At the ML-r2SCAN meta-GGA level, Co3Ge (Pm-3m, no. 221) shows an ε2 at 0.5 eV excluding the intraband (Drude) term of 41.
According to ML-r2SCAN meta-GGA, Hf6TiCd3Ru3 (P6/mmm, no. 191) has a transverse elastic wave velocity vt of 2.2 km s⁻¹.
At the ML-r2SCAN+rVV10 level, NiB (111) [Cmcm] grown on CaMoO4 (001) [I41/a] shows a shortest interfacial contact distance of 1.6 Å.
At the ML-r2SCAN+rVV10 level, LiInPtS4 (P4/nnc, no. 126) shows a Young's modulus of 72 GPa.